Estimates, from a fitted model

Ni₂TaS₄'s room-temperature ML-estimated bulk modulus is 60 gigapascals. Re₂Gd₂O₇'s room-temperature ML-estimated bulk modulus is 190 gigapascals. As₈Se₀.₁₅S₇.₉₅'s room-temperature ML-estimated bulk modulus is 11 gigapascals. Au₂Tl's room-temperature ML-estimated bulk modulus is 90 gigapascals. Mn₃In₂Si₃O₁₂'s room-temperature ML-estimated bulk modulus is 160 gigapascals. Lu2CoSe8's room-temperature ML-estimated bulk modulus is 52 gigapascals. NaSi2AsO6's room-temperature ML-estimated bulk modulus is 49 gigapascals.